Surrogate-model predictions

Q: What does ML-estimated HSE06 give for a nearest-neighbor pair of interstitial N and Ba replacing a Hf atom in monoclinic HfO2 (space group P21/c)?
A: The binding energy for Ba_Hf(-2) + N_i(+1) → Ba_Hf–N_i(-1) is 1.45 eV.